Surrogate-model predictions.

Calculations on Mg on Sc's site in Ca2ScLuO5 (Ima2) with ML-r2SCAN with HSE06 band edges (remark: further charges may be stable) yield an ε(0/-1) − E_v of 0.84 eV. Calculations on BeTe(100) with a NdZn(110) overlayer with ML-r2SCAN+rVV10 with HSE06 band edges (remark: this method failed a lab check; 4f levels left out) yield an n-type SBH of 1.24 eV. Calculations on GaGeSe (No. 164) with ML-r2SCAN+rVV10 yield a bulk modulus K of 38.8 GPa. Calculations on the Rh₅MnSc₂B₂ (110) surface (No. 127) with ML-DFT (r2SCAN) yield a work function φ of 3.92 eV.